Calculated results with some random noise added

monoclinic HfO2 (P21/c), single N interstitial with the Ta_Hf substitutional defect as its nearest neighbour
functional: approximate HSE06
remark: Ta_Hf–N_i can rearrange into a lower defect
-3/-4 thermodynamic level (from VBM): 5.99 eV